# Approximate values from a learned model (not calculations)

Calculations on BaScAlSe$_4$ (P4/m) with ML-r2SCAN+rVV10 shifted to the HSE06 gap yield an E$_{onset}$ (direct absorption, α = 1/μm) of 3.0 eV.
With ML-r2SCAN shifted to the HSE06 gap, we obtain for SbPSeS$_2$ (P2$_1$/c) an E$_{onset}$ (direct absorption, α = 1/μm) of 2.4 eV.
With ML-r2SCAN+rVV10 shifted to the HSE06 gap, we obtain for Zn$_2$As$_2$PH$_{33}$C$_{18}$O$_{13}$ (P$\bar{1}$) an E$_{onset}$ (direct absorption, α = 1/μm) of 5.4 eV.
With ML-r2SCAN shifted to the HSE06 gap + spin-orbit coupling, we obtain for CsNaSr$_2$Bi$_2$Br$_{12}$ (P2$_1$) an E$_{onset}$ (direct absorption, α = 1/μm) of 3.1 eV.
With ML-r2SCAN+rVV10 shifted to the HSE06 gap, we obtain for C12H12N2O2S2In (Fdd2) an E$_{onset}$ (direct absorption, α = 1/μm) of 3.1 eV.
Calculations on Pd$_2$Ga$_2$O$_7$ (Fd$\bar{3}$m) with ML-r2SCAN shifted to the HSE06 gap yield an E$_{onset}$ (direct absorption, α = 1/μm) of 3.5 eV.
With ML-r2SCAN shifted to the HSE06 gap, we obtain for SrCoOS (P6$_3$mc) an E$_{onset}$ (direct absorption, α = 1/μm) of 3.4 eV.
Calculations on K3Ge5Bi3Se8S6 (R3m) with ML-r2SCAN+rVV10 shifted to the HSE06 gap yield an E$_{onset}$ (direct absorption, α = 1/μm) of 2.2 eV.